Within ML-HSE06, interstitial Cd in SrCd7O8 in F-43m, No. 216 (remark: further charges may be stable) is found to have a transition level above valence band (+1/0) of 1.43 eV.
A vanadium vacancy in magnesium metavanadate in C2/m, No. 12 was studied in ML-r2SCAN with HSE06 band edges (remark: further charges may be stable), where its transition level above valence band (+1/0) equals 1.37 eV.
Al on the Zn site in ordered Mg0.75Zn0.25O in Pmmm, No. 47 was studied in ML-r2SCAN with HSE06 band edges (remark: further charges may be stable), where its transition level above valence band (+1/0) equals 4.89 eV.
Within ML-r2SCAN+rVV10 with HSE06 band edges, an interstitial Li atom in RbKS in Pnma, No. 62 (remark: further charges may be stable) is found to have a transition level above valence band (+1/0) of 3.37 eV.
An O vacancy in CaZnO2 in R-3m, No. 166 was studied in ML-r2SCAN with HSE06 band edges (remark: further charges may be stable), where its transition level above valence band (+1/0) equals 2.94 eV.
Within ML-HSE06, an interstitial H atom in ScInO4 in P2/c, No. 13 (remark: further charges may be stable) is found to have a transition level above valence band (+1/0) of 2.60 eV.
Cl on the S site in ordered Hg0.75Cd0.25S in Pmn2_1, No. 31 was studied in ML-HSE06 (remark: further charges may be stable), where its transition level above valence band (+1/0) equals 0.85 eV.
Within ML-HSE06, Co on Mg's site in Ca2MgO3 in P-3m1 (remark: further charges may be stable) is found to have a transition level above valence band (+1/0) of 1.24 eV.
B on the Al site in aluminum nitride in P6_3mc, No. 186 was studied in ML-PBE0 (remark: further charges may be stable), where its transition level above valence band (+1/0) equals 0.69 eV.
Within ML-r2SCAN with HSE06 band edges, Ce on Mg's site in MgGa2SnP4 in I-4 (remark: further charges may be stable) is found to have a transition level above valence band (+1/0) of 1.97 eV.
Within ML-r2SCAN with HSE06 band edges, Tm on the Ag site in silver gallium selenide in I-42d, No. 122 (remark: further charges may be stable; 4f levels left out) is found to have a transition level above valence band (+1/0) of 1.38 eV.
Within ML-HSE06, an interstitial H atom in bismuth antimonate in P-1, No. 2 (remark: further charges may be stable) is found to have a transition level above valence band (+1/0) of 3.28 eV.
Sc on the Hg site in ordered Hg0.25Mg0.75Te in P-4m2, No. 115 was studied in ML-HSE06 (remark: further charges may be stable), where its transition level above valence band (+1/0) equals 1.85 eV.
La on the Sr site in strontium molybdate in P2_1/c, No. 14 was studied in ML-r2SCAN with HSE06 band edges (remark: further charges may be stable), where its transition level above valence band (+1/0) equals 4.76 eV.
Interstitial In in CdIn4As4S in R3m, No. 160 was studied in ML-r2SCAN with HSE06 band edges (remark: further charges may be stable), where its transition level above valence band (+1/0) equals 0.43 eV.
Mg on the Ga site in zinc gallate in Fd-3m, No. 227 was studied in ML-r2SCAN with HSE06 band edges (remark: further charges may be stable), where its transition level above valence band (+1/0) equals 0.55 eV.
Interstitial Te in Mg3CaTe4 in P-43m was studied in ML-r2SCAN+rVV10 with HSE06 band edges (remark: further charges may be stable), where its transition level above valence band (+1/0) equals 0.54 eV.
Tm on the Ca site in CaAlTaSe5 in C2/c, No. 15 was studied in ML-r2SCAN with HSE06 band edges (remark: further charges may be stable; 4f levels left out), where its transition level above valence band (+1/0) equals 1.10 eV.
Within ML-HSE06, In on the Cd site in K2CdO2 in Pbcn, No. 60 (remark: further charges may be stable) is found to have a transition level above valence band (+1/0) of 2.64 eV.
Within ML-HSE06, Zr on the La site in lanthanum oxide in Pnma, No. 62 (remark: further charges may be stable) is found to have a transition level above valence band (+1/0) of 4.14 eV.
Within ML-HSE06, W on Nb's site in NbOCl2 in C2 (remark: further charges may be stable) is found to have a transition level above valence band (+1/0) of 1.33 eV.
Within ML-DD-RSH-CAM, P vacancy in Ge2SiP3 in C2/m (remark: further charges may be stable) is found to have a transition level above valence band (+1/0) of 0.18 eV.
Rh on the Sr site in Sr2MgAs2 in Cmc2_1, No. 36 was studied in ML-HSE06 (remark: further charges may be stable), where its transition level above valence band (+1/0) equals 0.35 eV.
Within ML-DD-RSH-CAM, Mo on the Nb site in Mg2NbN3 in Cmc2_1, No. 36 (remark: further charges may be stable) is found to have a transition level above valence band (+1/0) of 2.96 eV.
Within ML-r2SCAN with HSE06 band edges, Ni on the W site in W2O3(BO3)2 in R32, No. 155 (remark: further charges may be stable) is found to have a transition level above valence band (+1/0) of 0.91 eV.
Interstitial Si in In2Si2O7 in C2/m was studied in ML-r2SCAN with HSE06 band edges (remark: further charges may be stable), where its transition level above valence band (+1/0) equals 4.20 eV.
Within ML-r2SCAN with HSE06 band edges, interstitial vanadium in YVO2(SO3)2 in P2_1/c, No. 14 (remark: further charges may be stable) is found to have a transition level above valence band (+1/0) of 2.29 eV.
Within ML-DD-RSH-CAM, an interstitial H atom in BaSiP2 in I-42d, No. 122 (remark: further charges may be stable) is found to have a transition level above valence band (+1/0) of 1.22 eV.
Interstitial H in In3Ga9O17 in P63/mmc was studied in ML-r2SCAN with HSE06 band edges (remark: further charges may be stable), where its transition level above valence band (+1/0) equals 2.72 eV.
Sm on the Zn site in CaZn3SiN4 in I4_1/a, No. 88 was studied in ML-r2SCAN with HSE06 band edges (remark: further charges may be stable; 4f levels left out), where its transition level above valence band (+1/0) equals 2.89 eV.
Within ML-r2SCAN+rVV10 with HSE06 band edges, an interstitial Li atom in Te2O3F2 in P-1, No. 2 (remark: further charges may be stable) is found to have a transition level above valence band (+1/0) of 3.72 eV.
A Sr-on-Hf antisite in Sr23PbHf4O32 in Cmmm, No. 65 was studied in ML-HSE06 (remark: further charges may be stable), where its transition level above valence band (+1/0) equals 0.36 eV.